Estimated by a model fitted to DFT

According to estimated HSE06, Cl on Si's site next to Pd on Si's site in diamond cubic Si in Fd-3m has a binding energy of the complex (energy cost of separating the pair) for EF = Ev + Eg/2 of 1.96 eV.
According to ML-estimated r2SCAN, Sc migration by the interstitial mechanism in SiC in P63mc (4H, charge +1) has a migration barrier of 2.69 eV.
According to ML-estimated HSE06, the Ce vacancy complexed with a Ni interstitial in ceria (CeO2) has a binding energy of the complex (energy cost of separating the pair) for V_Ce^-4 + Ni_i^+2 → (V_Ce–Ni_i)^-2 of 3.21 eV.
According to surrogate HSE06, O on N's site next to interstitial C in wurtzite AlN in P63mc has a binding energy of the complex (energy cost of separating the pair) for neutral pair from neutral constituents of 3.21 eV.
At the surrogate HSE06 level, Si on F's site next to interstitial Li in CaF2 in Fm-3m (remark: shallow levels aren't counted) shows a transition level ε(0/−1) measured from the VBM of 6.04 eV.
At the estimated r2SCAN level, V_O-mediated S_O diffusion in rhombohedral LiO3Ta (q=+2) shows a migration barrier of 2.02 eV.
According to surrogate HSE06, Sn incorporated on the Hf sublattice complexed with a Co interstitial in m-HfO2 (remark: shallow levels aren't counted) has a transition level ε(0/−1) measured from the VBM of 4.36 eV.
At the ML-predicted r2SCAN level, V_O-mediated Te_O diffusion in β-Ga2O3 (q=+2) shows a migration barrier of 2.76 eV.